Calculated results with some random noise added

Calculations on Ca on Ga's site next to Ca on Ga's site in wurtzite GaN in P63mc with approximate HSE06 yield a binding energy, neutral complex from neutral partners of -0.16 eV.

With approximate HSE06, we obtain for a nearest-neighbor pair of sulfur replacing an oxygen atom and a S_O substitution in monoclinic Ga2O3 (remark: S_O–S_O(+4) may not be converged; the host may rearrange around S_O–S_O(+4)) a binding energy (positive if they attract) (S_O(+2) + S_O(+2) → S_O–S_O(+4)) of -0.6 eV.

With approximate HSE06, we obtain for Si occupying one Al site adjacent to the Y-on-Al substitution in wurtzite AlN a binding energy (positive if they attract) (Fermi level at the valence band's top) of 0.06 eV.

With approximate HSE06, we obtain for a nearest-neighbor pair of a Si_C substitution and Mg replacing a C atom in diamond a Fermi-level-dependent binding energy at the conduction band's bottom of -1.61 eV.

Calculations on a complex of P substituting for Si and substitutional N on the O site at nearest-neighbour separation in α-quartz SiO2 with approximate HSE06 (remark: the host may rearrange around N_O–P_Si(-2)) yield a fixed-charge binding energy (q = -2) of 0.18 eV.

Calculations on a vacancy of Ge next to interstitial F in germanium with approximate HSE06 yield a charge-neutral pair binding energy of 1.42 eV.

With approximate HSE06, we obtain for the N-on-O substitution paired with C at a site normally held by O at nearest-neighbour distance in alpha-Al2O3 in R-3c an association energy for C_O(-1) + N_O(-1) → C_O–N_O(-2) of -0.34 eV.

Calculations on a missing Si atom beside S at a Si site in silicon with approximate HSE06 yield a binding energy at E_F = the valence band's top of 1.73 eV.

Calculations on the Mg_Ga-Li_i complex in zinc-blende GaAs in F-43m with approximate HSE06 yield a binding energy of the complex formed via Mg_Ga(-1) + Li_i(+1) → Mg_Ga–Li_i(0) of 0.39 eV.

With approximate HSE06, we obtain for Sc occupying one Hf site as a nearest neighbour of Zr on the Hf sublattice in monoclinic HfO2 a complex binding energy with E_F at mid-gap of 0.32 eV.

Calculations on Cd on In's site next to Si on In's site in zinc-blende InP with approximate HSE06 yield a binding energy with the Fermi level at the conduction band's bottom of 0.39 eV.

With approximate HSE06, we obtain for Mg in place of one Sc atom next to Zr replacing a Sc atom in cubic Sc2O3 in Ia-3 a defect-pair binding energy for Mg_Sc(-1) + Zr_Sc(+1) → Mg_Sc–Zr_Sc(0) of -0.03 eV.